Surrogate-model predictions for known or invented materials (not simulated directly).

When C15H10Br2N2O2 in C2/c is calculated with ML-r2SCAN+rVV10, the K_0 is 14 GPa.